Estimated by a model fitted to DFT

When cubic Ge(111) deposited on trigonal Pd3P2S8(0001) is calculated with surrogate r2SCAN+rVV10, the interface separation energy is 0.39 J/m2. We ran surrogate r2SCAN+rVV10 on Na(110)/MgF2(100) (remark: this method failed a lab check: a work of adhesion's change between two substrates) and found that its work of interfacial separation per unit area is 0.37 J/m2. When hexagonal Ta2AlC(0001) deposited on β-Mo2N(101) is calculated with surrogate r2SCAN+rVV10, the interface separation energy is 5.12 J/m2. When Pm-3m ZrRu(100) on Fm-3m Na2S(111) is calculated with surrogate r2SCAN+rVV10 (remark: this method failed a lab check: work of separation), the interface separation energy is 1.01 J/m2.